Mg$_{6}$CoGa$_{2}$ (No. 189) by ML-r2SCAN meta-GGA → resistivity times mean free path 19 ×10⁻¹⁶ Ω m²
NbCrAg2Mo2C2 (R-3) by ML-r2SCAN meta-GGA → sunlight absorbed by an opaque piece 42 %
InGeSe$_{3}$ (No. 148) by ML-r2SCAN+rVV10 → hole mass (along c) 1.1 m_e
amorphous La49Ti31Ge20 oxide by ML-r2SCAN+rVV10 (remark: a learned potential made the glass) → mean coordination of the cations 6.1